Compound	Space group	Functional	Shear modulus [GPa]
Al7ZnSb7AsW12	Cm	ML-r²SCAN	71
LaCoInO$_{5}$	R3	ML-r²SCAN+U	57
La$_{2}$AuHg$_{3}$	P6$_{3}$/mmc	ML-r²SCAN	22
KAlSb$_{4}$	Pnma	ML-r²SCAN	16
Zn2H8CdCl3N	P21/c	ML-r²SCAN+rVV10	7
ZrNiRh	Cmcm	ML-r²SCAN	59
Zr$_{5}$GaAg$_{3}$	P6$_{3}$/mcm	ML-PBEsol	41
CdP$_{6}$SN$_{10}$	C2/m	ML-r²SCAN+rVV10	91